VCuO₃F (Pmn2₁); ML-HSE; estimated E_g 3.35 eV
Ir₃In₂Pr₃(010) slab (Cmcm); ML-r²SCAN; E_vac − E_F 2.99 eV
Al3MoO2 (Imm2); ML-r2SCAN+rVV10; enthalpy of formation -1.63 eV per atom
C₉H₇BrO₂ (P1); ML-HSE; optical permittivity ε_opt 2.94
AuKCO₃ (Ibca), neutral O monovacancy, μ_O at the O-rich limit; ML-r²SCAN; ΔE_f 3.50 eV
monoclinic Ga₂Se₃ (010) on orthorhombic perovskite YScO₃ (001); ML-r2SCAN+rVV10 (remark: this method failed a lab check); work of separation 1.23 J m-2
melt-quenched amorphous Ga₂₄Ge₄₆Se₃₀; ML-r²SCAN (remark: a learned potential made the glass); DC dielectric constant 18.0
InGaAs₂/a-Ti₀.₈Zr₀.₂O₂ interface; ML-r2SCAN with hybrid band edges (remark: a learned potential made the glass; this method failed a lab check); ΔE_c (Ti₀.₈Zr₀.₂O₂ minus InGaAs₂) 1.52 eV
Mo(110) on KMgF3(110) (cubic perovskite structure); ML-r2SCAN+rVV10 with HSE06 band edges; n-type SBH 3.10 eV
In₂K₃Sb₃ (Cmcm), neutral K monovacancy, μ_K at the K-rich limit; ML-r2SCAN+rVV10; ΔE_f 1.74 eV
AgPdTe (F-43m); ML-r²SCAN; estimated E_g 0.00 eV
MoNbB₃ (Cmcm); ML-revTPSS; estimated E_g 0.00 eV